Estimated by a model fitted to DFT

## rhombohedral Y₂C(101̄4)/orthorhombic Pd₃S(001) stack
estimated r2SCAN+rVV10 results
ideal work of separation: 3.4 J/m²

## D03 LaMg₃(111)/TiO₂(101) [P4₂/mnm] stack
estimated r2SCAN+rVV10 results
remark: this method failed a lab check: work of separation
ideal work of separation: 2.18 J/m²

## tetragonal Y₂BiO₂(103)/face-centered cubic Ag(111) stack
estimated r2SCAN+rVV10 results
ideal work of separation: 1.15 J/m²

## spinel Ag₂MoO₄(111)/rhombohedral AgScO₂(0001) stack
estimated r2SCAN+rVV10 results
ideal work of separation: 1.08 J/m²